Crystal	Space group	Functional	Remark	Highest zone-center phonon frequency [cm⁻¹]
triclinic NbSnBiO₆	P1	ML-r2SCAN	without LO-TO splitting	808
monoclinic CdSO₄·H₂O	P2₁/c	ML-r2SCAN	without LO-TO splitting	3342
rhombohedral VMg₃Na₄O₈	R3̄m	ML-r²SCAN+U	without LO-TO splitting	646
orthorhombic InKCl₄	Pnna	ML-r²SCAN+U+rVV10	without LO-TO splitting	336
cubic K₂Ba₂C₃O₉	I2₁3	ML-r2SCAN	without LO-TO splitting	1484
CsK2Ho(PO4)2	P-3m1	ML-r2SCAN	without LO-TO splitting	1151
Mn2ZrGe4O12	P4/nbm	ML-r²SCAN+U	without LO-TO splitting	878
monoclinic MoHf₂Ba₃O₉	C2/m	ML-r²SCAN+U	without LO-TO splitting	817
monoclinic FeNa₃O₃	P2₁/c	ML-r2SCAN	without LO-TO splitting	680
trigonal Be₂CaAs₂	P3̄m1	ML-r2SCAN	without LO-TO splitting	476
orthorhombic RuCo₂TlO₈	Cmmm	ML-r2SCAN	without LO-TO splitting	731
monoclinic Fe₅CdAsO₈	C2/c	ML-r²SCAN+U	without LO-TO splitting	641
trigonal Sn₂BaTe₃	P3̄m1	ML-r2SCAN	without LO-TO splitting	135
orthorhombic AuFe₃O	Cmcm	ML-r2SCAN	without LO-TO splitting	483
rhombohedral FeInO₃	R3̄c	ML-r2SCAN	without LO-TO splitting	654
hexagonal In₂PAs₃F₁₂	P6₃/m	ML-r²SCANh	without LO-TO splitting	783
orthorhombic Bi₂GeO₅	Cmc2₁	ML-r²SCANh	without LO-TO splitting	870
Cd3PbSe4	Pmmm	ML-HSEsol	without LO-TO splitting	155
hexagonal NbLaSr₂Ba₅O₁₁	P6₃/mmc	ML-r2SCAN	without LO-TO splitting	675
triclinic C₁₅H₈O₄	P1̄	ML-r2SCAN	without LO-TO splitting	3140
monoclinic Ag₂Rb₃CsSb₂	Pm	ML-r²SCAN+rVV10	without LO-TO splitting	188
orthorhombic Ra₆Si₂SnSe₁₂	Ama2	ML-r²SCAN+rVV10	without LO-TO splitting	423
monoclinic Al₇₂O₇₁N₂₄S	Cm	ML-r2SCAN	without LO-TO splitting	976
orthorhombic Fe₁₂Zr₃Hf₉Sb₁₆	Iba2	ML-r2SCAN	without LO-TO splitting	274
monoclinic AlLiP₄O₁₂	C2/c	ML-r2SCAN	without LO-TO splitting	1343
cubic ZrCaSrTe₄	P4̄3m	ML-r2SCAN	without LO-TO splitting	213
ZnPdTeS6	P-31c	ML-r2SCAN	without LO-TO splitting	376
monoclinic GaNa₂H₅	P2₁/c	ML-r2SCAN	without LO-TO splitting	1874
orthorhombic TiGd₂CeO₇	Ama2	ML-r2SCAN	without LO-TO splitting	728
rhombohedral SrCoHfO₇B₂	R3	ML-r2SCAN	without LO-TO splitting	1267
Ba6Nb2Al6Si3GeO28	P-1	ML-r2SCAN	without LO-TO splitting	1067
tetragonal lithium hexafluoromanganate(IV) (Li₂MnF₆)	P4₂/mnm	ML-r²SCAN+U	without LO-TO splitting	678